Learned estimates of DFT results for possibly hypothetical materials (not simulated directly)

According to an ML model of a dielectric-dependent hybrid with spin–orbit coupling, PbHf0.25Ti0.75O3/AgTa0.75Sb0.25O3, pseudomorphic on LaAl0.5Y0.5O3(001) (remark: this method failed a lab check) has a ΔEv (PbHf0.25Ti0.75O3 relative to AgTa0.75Sb0.25O3) of 0.60 eV.
At the ML model of a dielectric-dependent hybrid with spin–orbit coupling level, SrTiO3/K0.5Ag0.5SbO3 on KTaO3(001) (remark: this method failed a lab check) shows a ΔEv (SrTiO3 relative to K0.5Ag0.5SbO3) of -0.18 eV.
According to an ML model of a dielectric-dependent hybrid with spin–orbit coupling, Sr0.5Pb0.5TiO3/potassium niobate, pseudomorphic on LaGa0.25Sc0.75O3(001) (remark: this method failed a lab check) has a ΔEv (Sr0.5Pb0.5TiO3 relative to KNbO3) of 0.77 eV.
According to an ML model of a dielectric-dependent hybrid with spin–orbit coupling, calcium stannate/K0.5Ag0.5NbO3, pseudomorphic on SrZr0.25Ti0.75O3(001) (remark: this method failed a lab check) has a ΔEv (CaSnO3 relative to K0.5Ag0.5NbO3) of -1.22 eV.
According to an ML model of a dielectric-dependent hybrid with spin–orbit coupling, NaTa0.75Nb0.25O3/LaAlO3 on SrTiO3(001) (remark: this method failed a lab check) has a ΔEv (NaTa0.75Nb0.25O3 relative to LaAlO3) of -0.20 eV.
At the ML model of a dielectric-dependent hybrid with spin–orbit coupling level, β-Al1.5Ga0.5O3/β-Al1.25In0.25Ga0.5O3, pseudomorphic on β-Al0.75Ga1.25O3(010) (remark: this method failed a lab check) shows a ΔEv (β-Al1.5Ga0.5O3 relative to β-Al1.25In0.25Ga0.5O3) of 0.00 eV.
At the ML model of a dielectric-dependent hybrid with spin–orbit coupling level, AgTaO3/BaSnO3 on PbZr0.25Sn0.75O3(001) (remark: this method failed a lab check) shows a ΔEv (AgTaO3 relative to BaSnO3) of 0.97 eV.
According to an ML model of a dielectric-dependent hybrid with spin–orbit coupling, BaHf0.5Ge0.5O3/Ba0.5Pb0.5Sn0.5Ti0.5O3, pseudomorphic on BiAl0.75Sc0.25O3(001) (remark: this method failed a lab check) has a ΔEv (BaHf0.5Ge0.5O3 relative to Ba0.5Pb0.5Sn0.5Ti0.5O3) of -0.87 eV.
At the ML model of a dielectric-dependent hybrid with spin–orbit coupling level, NaSbO3/SrHf0.5Ge0.5O3 on CaSnO3(001) (remark: this method failed a lab check) shows a ΔEv (NaSbO3 relative to SrHf0.5Ge0.5O3) of -0.38 eV.
At the ML model of a dielectric-dependent hybrid with spin–orbit coupling level, β-Al1.5Ga0.5O3/β-Al1.25Ga0.75O3 on β-Al0.75Ga1.25O3(001) (remark: this method failed a lab check) shows a ΔEv (β-Al1.5Ga0.5O3 relative to β-Al1.25Ga0.75O3) of -0.09 eV.
According to an ML model of a dielectric-dependent hybrid with spin–orbit coupling, potassium metaantimonate/Ag0.5Na0.5Ta0.25Sb0.75O3, pseudomorphic on KTaO3(001) (remark: this method failed a lab check) has a ΔEv (KSbO3 relative to Ag0.5Na0.5Ta0.25Sb0.75O3) of -0.52 eV.
At the ML model of a dielectric-dependent hybrid with spin–orbit coupling level, BiAl0.25Lu0.75O3/La0.5Y0.5Ga0.25Sc0.75O3, pseudomorphic on PrScO3(001) (remark: this method failed a lab check) shows a ΔEv (BiAl0.25Lu0.75O3 relative to La0.5Y0.5Ga0.25Sc0.75O3) of 0.92 eV.
At the ML model of a dielectric-dependent hybrid with spin–orbit coupling level, PbZr0.25Ge0.75O3/sodium antimonate, pseudomorphic on LaGaO3(001) (remark: this method failed a lab check) shows a ΔEv (PbZr0.25Ge0.75O3 relative to NaSbO3) of 1.63 eV.
At the ML model of a dielectric-dependent hybrid with spin–orbit coupling level, La0.5Y0.5GaO3/Ba0.5Sr0.5Sn0.25Ti0.75O3, pseudomorphic on KTa0.25Nb0.75O3(001) (remark: this method failed a lab check) shows a ΔEv (La0.5Y0.5GaO3 relative to Ba0.5Sr0.5Sn0.25Ti0.75O3) of -0.15 eV.
At the ML model of a dielectric-dependent hybrid with spin–orbit coupling level, K0.5Ag0.5Nb0.75Sb0.25O3/LaAl0.75Sc0.25O3 on PbZrO3(001) (remark: this method failed a lab check) shows a ΔEv (K0.5Ag0.5Nb0.75Sb0.25O3 relative to LaAl0.75Sc0.25O3) of 0.22 eV.
According to an ML model of a dielectric-dependent hybrid with spin–orbit coupling, KNb0.5Sb0.5O3/CaHf0.25Sn0.75O3, pseudomorphic on GdScO3(001) (remark: this method failed a lab check) has a ΔEv (KNb0.5Sb0.5O3 relative to CaHf0.25Sn0.75O3) of 0.24 eV.
According to an ML model of a dielectric-dependent hybrid with spin–orbit coupling, β-Al1.5In0.5O3/β-In0.5Ga1.5O3, pseudomorphic on β-Ga2O3(001) (remark: this method failed a lab check) has a ΔEv (β-Al1.5In0.5O3 relative to β-In0.5Ga1.5O3) of -0.40 eV.
At the ML model of a dielectric-dependent hybrid with spin–orbit coupling level, barium germanate/potassium niobate, pseudomorphic on PrScO3(001) (remark: this method failed a lab check) shows a ΔEv (BaGeO3 relative to KNbO3) of 0.12 eV.
According to an ML model of a dielectric-dependent hybrid with spin–orbit coupling, PbHf0.25Sn0.75O3/lead metastannate, pseudomorphic on PbHf0.25Sn0.75O3(001) (remark: this method failed a lab check) has a ΔEv (PbHf0.25Sn0.75O3 relative to PbSnO3) of 0.03 eV.
According to an ML model of a dielectric-dependent hybrid with spin–orbit coupling, β-Al0.25In0.25Ga1.5O3/β-Al1.5Ga0.5O3, pseudomorphic on β-Al2O3(001) (remark: this method failed a lab check) has a ΔEv (β-Al0.25In0.25Ga1.5O3 relative to β-Al1.5Ga0.5O3) of 0.40 eV.
According to an ML model of a dielectric-dependent hybrid with spin–orbit coupling, β-AlIn0.25Ga0.75O3/β-AlIn0.5Ga0.5O3, pseudomorphic on β-Al1.25In0.5Ga0.25O3(−201) (remark: this method failed a lab check) has a ΔEv (β-AlIn0.25Ga0.75O3 relative to β-AlIn0.5Ga0.5O3) of -0.27 eV.
At the ML model of a dielectric-dependent hybrid with spin–orbit coupling level, β-Al0.25In0.5Ga1.25O3/β-In0.5Ga1.5O3, pseudomorphic on β-AlIn0.25Ga0.75O3(−201) (remark: this method failed a lab check) shows a ΔEv (β-Al0.25In0.5Ga1.25O3 relative to β-In0.5Ga1.5O3) of 0.04 eV.
According to an ML model of a dielectric-dependent hybrid with spin–orbit coupling, CaTiO3/AgTaO3 on Sr0.5Pb0.5HfO3(001) (remark: this method failed a lab check) has a ΔEv (CaTiO3 relative to AgTaO3) of -0.29 eV.
At the ML model of a dielectric-dependent hybrid with spin–orbit coupling level, La0.5Y0.5GaO3/silver tantalate, pseudomorphic on BiScO3(001) (remark: this method failed a lab check) shows a ΔEv (La0.5Y0.5GaO3 relative to AgTaO3) of -0.68 eV.